Sc2VO6 (space group P321) was studied in ML-r²SCAN, where its εs equals 49.8.
Within ML-r²SCAN, Sn and Ba on each other's sites in BaSnO3 (space group Pnma) (charge: 0) is found to have an antisite pair formation energy (nearby sites) of 4.92 eV.
Within ML-HSEsol, the calcium cadmium telluride Ca3CdTe8 (space group No. 148) is found to have an optical dielectric constant of 8.4.
Within ML-r2SCAN+rVV10, monolayer phosphorene on AuAl2(111) is found to have an unrelaxed work of adhesion of 1.03 J/m2.
Mg8In10Sn27B3Mo12 (space group P63/mmc) was studied in ML-r2SCAN+rVV10, where its predicted E_gap equals 0.00 eV.
the calcium aluminum oxide CaAl6O12 (space group No. 148) was studied in ML-HSE, where its predicted E_gap equals 1.02 eV.
Within ML-r2SCAN+rVV10, Y2Tl2NiGeAs6Se10(100) surface (space group No. 111) is found to have a valence band maximum below the vacuum level of 5.15 eV.
the strontium rhodium arsenide SrRhAs (space group No. 198) was studied in ML-r²SCAN, where its shear modulus equals 21.7 GPa.
Within ML-r2SCAN+rVV10, the iron cobalt tin arsenide FeCo3Sn8As4 (space group No. 147) is found to have a formation energy of -0.05 eV per atom.
Within ML-r2SCAN+rVV10, Cd2Te6Sn2AsP9 (space group No. 5) (temperature: 300) is found to have a κL (avg., isotopically pure, 300 K, r2SCAN-BTE) of 1.29 W m⁻¹ K⁻¹.
Within ML-r2SCAN+rVV10 with HSE06 band edges, a film of BaCu2S2(101) on BaCu2S2(100) is found to have a valence band offset of the film with respect to the substrate of 0.03 eV.
The (30-2) facet of thallium scandium zirconium selenide TlScZr2Se6 (space group No. 14) was studied in ML-r2SCAN+rVV10, where its valence band maximum below the vacuum level equals 5.65 eV.
Within ML-r²SCAN, a neutral N vacancy in calcium tantalum niobium nitride Ca3TaNb3N8 (space group No. 166) (N-rich) is found to have a defect formation enthalpy ΔHf of 2.53 eV.
Hf4GaPSe11S3 (space group P21/m) was studied in ML-r2SCAN+rVV10, where its compression modulus equals 28.0 GPa.
P on In's site in In2AsP (space group R3m) was studied in ML-DD-RSH-CAM (remark: further charges may be stable), where its acceptor ionization energy (1−/0) equals 1.32 eV.
Within ML-RPBE, the (111) surface of YAuGe (space group Cmcm) is found to have an adsorption energy of atomic hydrogen at the GGA-RPBE level of -0.06 eV.
Within ML-HSE, the lithium scandium telluride LiScTe2 (space group No. 122) (remark: without LO-TO splitting) is found to have a maximum zone-center phonon frequency (no LO-TO splitting) of 315 cm-1.
Within ML-HSE06 with spin–orbit coupling, Si0.0625Ge0.9375/Si0.46875Ge0.53125 on Si0.75Ge0.25(001) (remark: this method failed a lab check) is found to have a conduction band offset of Si0.46875Ge0.53125 with respect to Si0.0625Ge0.9375 of -0.17 eV.
BaSrYTaO6 (space group No. 146) was studied in ML-r²SCAN, where its electronic part of the relative permittivity at the r²SCAN level equals 4.16.
Within ML-r2SCAN with hybrid band edges, the Si0.7P0.3O2.15/InGaP2 heterojunction (remark: a learned potential made the glass; this method failed a lab check) is found to have a conduction band offset of Si0.7P0.3O2.15 with respect to InGaP2 of 3.91 eV.
Within ML-r2SCAN+rVV10, InAs(111)A/AlGaN2(010) [wurtzite (10-10)] (remark: this method failed a lab check) is found to have an ideal work of separation of 1.33 J/m2.
Within ML-RPBE, intermetallic SrMg2Ag(010) surface (space group No. 63) is found to have an adsorption energy of atomic carbon at the GGA-RPBE level of 3.16 eV.
monolayer PtSe2 on NiTe2 was studied in ML-r2SCAN+rVV10 with HSE06 band edges (remark: this method failed a lab check), where its n-type SBH equals 0.68 eV.
intermetallic Y6Zn6Co2Ag(21-31) surface (space group No. 160) was studied in ML-r2SCAN+rVV10, where its E_surf equals 1.40 J/m2.
Within ML-r²SCAN, MgSiIrPd(100) surface (space group No. 198) is found to have a work function of 4.27 eV.
intermetallic V6CrRu (space group No. 65) was studied in ML-r²SCAN, where its formation energy equals -0.14 eV per atom.
the scandium zirconium phosphide ScZrP2 (space group No. 123) was studied in ML-HSE, where its predicted E_gap equals 0.00 eV.
Fe15O16 (space group P-1) (at 300 K) was studied in ML-r2SCAN+U, where its lattice thermal conductivity without isotope scattering equals 5.3 W m⁻¹ K⁻¹.
Within ML-r²SCAN, CaB2C2 (space group No. 164) (temperature: 300) is found to have a κL (avg., isotopically pure, 300 K, r2SCAN-BTE) of 63 W m⁻¹ K⁻¹.
Within ML-r2SCAN with HSE06 band edges, an Al-on-C substitution in silicon carbide (space group No. 156) (remark: further charges may be stable) is found to have an acceptor ionization energy (1−/0) of 2.07 eV.
Ca8V9Si6C21(100) surface (space group No. 1) was studied in ML-r²SCAN, where its E_surf equals 1.44 J/m2.
Within ML-r²SCAN, a neutral Ba vacancy in BaAgTeF (space group No. 129) (Ba-rich) is found to have a defect formation enthalpy ΔHf of 6.11 eV.